# Output of a DFT surrogate for materials that may not exist (not simulated directly)

* Pm-3m CuAu3(111) on P41212 Ti5Si4(001): ML-r2SCAN+rVV10 Φ(film) − Φ(substrate) 1.32 eV
* Li2ScAlGe4N8 [P2_1/m]: ML-DFT (r2SCAN) F_vib including zero-point energy at 100 K 82.2 meV/atom
* BaSrBeGe [F-43m]: ML-DFT (r2SCAN) average volume per atom 29.9 Å^3/atom
* Hf4BaP [I422]: ML-DFT (r2SCAN) DOS(EF) (with SOC) 0.67 per eV per atom
* Pb2WF8 [P-1]: ML-r2SCAN+rVV10 DOS effective mass m*_DOS (holes) 11.6 m_e
* C16H12BrMnN2O3S [P-1]: ML-r2SCAN+rVV10 shifted to the HSE06 gap direct absorption edge (α = 1 μm⁻¹) 2.91 eV
* AsCrS2 [P2_1/m]: ML-r2SCAN+rVV10 E_coh with spin-orbit coupling 3.85 eV/atom
* K2AgSb [Cmcm]: ML-r2SCAN+rVV10 average volume per atom 33.7 Å^3/atom
* YBi3Te6 [P2_1/m]: ML-DFT (r2SCAN) r²SCAN bandgap excluding SOC 0.82 eV
* CsGaCr2O8 [C2/m]: ML-r2SCAN shifted to the HSE06 gap Vd 16.3
* Fe6SbSi [Amm2]: ML-DFT (r2SCAN) Young's modulus 140 GPa
* RbInCo2SnF13 [P312]: ML-r2SCAN+U shifted to the HSE06 gap ideal solar cell efficiency η (thickness L = 0.5 μm, direct absorption) 1.2 %